| Crystal | Space group | Method | Remark | Result |
|---|---|---|---|---|
| Sc14Os3Te8 | P4/mnc, no. 128 | ML-r²SCAN+rVV10 | - | plasma frequency 1.2 eV |
| MgTa on amorphous SiO2 | - | ML-r2SCAN meta-GGA | a learned potential made the glass; this method failed a lab check | effective work function 3.4 eV |